ZnFeInO4 in P2/m | ML-r²SCAN+U | hole effective mass: 2.6 m_e
C10H24GaN3 in P-1 | ML-r²SCAN+rVV10 | hole effective mass: 7 m_e
C16H13N3O4P2 in P-1 | ML-r²SCAN+rVV10 | hole effective mass: 10 m_e
As2H5C8F5 in Pnma | ML-r²SCAN+rVV10 | hole effective mass: 3.2 m_e